Values estimated by a neural network (not first-principles results):

Q: What does ML-r2SCAN + SOC give for C6H8N2O (P2_1/c)?
A: The spin-orbit-induced spin splitting in the valence band is 0.0 meV.

Task: estimate the ML-r2SCAN + SOC result for SrCs2As2O7 (C2/c).
Answer: spin-orbit-induced spin splitting in the valence band 0.0 meV

Task: estimate the ML-r2SCAN + SOC result for Mo2BaO7 (P4/mmm).
Answer: spin-orbit-induced spin splitting in the valence band 0.0 meV

Q: What does ML-r2SCAN + SOC give for HgKF3 (Pm-3m)?
A: The spin-orbit-induced spin splitting in the valence band is 0.0 meV.

Q: What does ML-r2SCAN + SOC give for HgV8ScY8RbO35 (I-4)?
A: The spin-orbit-induced spin splitting in the valence band is 0.2 meV.

Q: What does ML-r2SCAN + SOC give for Sr3SO6 (R-3)?
A: The spin-orbit-induced spin splitting in the valence band is 0.0 meV.

Task: estimate the ML-r2SCAN + SOC result for Na2Be2Si2O7 (Pnn2).
Answer: spin-orbit-induced spin splitting in the valence band 0.0 meV

Task: estimate the ML-r2SCAN + SOC result for C6H8Cu2Mo3N6O10 (P-1).
Answer: spin-orbit-induced spin splitting in the valence band 0.0 meV